WZnSiN4 (P21) / ML-r²SCAN, quasi-harmonic to first order / average linear CTE at room temperature (r2SCAN) 2.9 ×10⁻⁶ K⁻¹